Estimates for ideal, clean interfaces

Formula; Theory; Remark; Work of separation W_sep [J m-2]
Sc₅Si₃(101̄0) (P6₃/mcm)/Y₂BiO₂(103) (I4/mmm) interface; ML-r²SCAN+rVV10; -; 2.07
HfGeO₄(112) (I4₁/a)/BaZnOS(110) (Cmcm) interface; ML-r²SCAN+rVV10; -; 1.85
SrS₂(112) (I4/mcm)/Rb₂O(110) (Fm3̄m) interface; ML-r²SCAN+rVV10; -; 0.85
In(110) (I4/mmm)/W₅Si₃(100) (I4/mcm) interface; ML-r²SCAN+rVV10; -; 2.25
Fd-3m LuRh2(111) on P42/mnm IrO2(100); ML-r²SCAN+rVV10; -; 5.28
CsAgO(100) (I4/m)/AgCu₂PS₄(110) (Pmn2₁) interface; ML-r²SCAN+rVV10; -; 0.61
Cu₂CdSnS₄(001) (I4̄2m)/SiS₂(110) (Ibam) interface; ML-r²SCAN+rVV10; -; 0.19
I4/mmm Ba2ZrS4(001) on P212121 ZnO2H2(001); ML-r²SCAN+rVV10; -; 1.28
Mg₂Ge(110) (Fm3̄m)/AgInS₂(101) (I4̄2d) interface; ML-r²SCAN+rVV10; -; 1.29
HoRh(111) (Pm3̄m)/Ni₃S₂(101̄1) (R32) interface; ML-r²SCAN+rVV10; -; 2.53
Th(111) (Fm3̄m)/YNiBi(110) (F4̄3m) interface; ML-r²SCAN+rVV10; this method failed a lab check: work of separation; 2.16
Ni₃Sn₄(100) (C2/m)/Ir(100) (Fm3̄m) interface; ML-r²SCAN+rVV10; -; 3.86
SrHg(110) (Pm3̄m)/Be(101̄1) (P6₃/mmc) interface; ML-r²SCAN+rVV10; -; 1.81
TaNi₂(001) (I4/mmm)/InGaZnO₄(112̄0) (R3m) interface; ML-r²SCAN+rVV10; this method failed a lab check: work of separation; 2.34
Ti₂O(101̄0) (P3̄m1)/Na₃P(101̄0) (P6₃/mmc) interface; ML-r²SCAN+rVV10; this method failed a lab check: work of separation; 1.48
Zn(0001) (P6₃/mmc)/BaF₂(111) (Fm3̄m) interface; ML-r²SCAN+rVV10; this method failed a lab check: work of separation; 0.51
PdCoO₂(0001) (R3̄m)/CuAl₂(110) (I4/mcm) interface; ML-r²SCAN+rVV10; -; 5.65
AlB₂(101̄1) (P6/mmm)/Ni₃N(101̄1) (P6₃22) interface; ML-r²SCAN+rVV10; -; 4.39
Nb(110)/LiGaO₂(010) interface; ML-r²SCAN+rVV10; this method failed a lab check: a work of adhesion's change between two substrates; 2.47
Pm-3m MgAg(100) on Pnma Cd2GeAs4(001); ML-r²SCAN+rVV10; this method failed a lab check: work of separation; 1.09
NiSb₂(010) (Pnnm)/Ni₃S₂(101̄1) (R32) interface; ML-r²SCAN+rVV10; -; 1.22
Fe₄N(100) (Pm3̄m)/AlTi₄N₃(0001) (P6₃/mmc) interface; ML-r²SCAN+rVV10; -; 5.07
P6/mmm NbB2(10-11) on P4/mmm MnPt(001); ML-r²SCAN+rVV10; -; 3.77
SrAg₅(101̄0) (P6/mmm)/AlB₂(101̄1) (P6/mmm) interface; ML-r²SCAN+rVV10; -; 1.77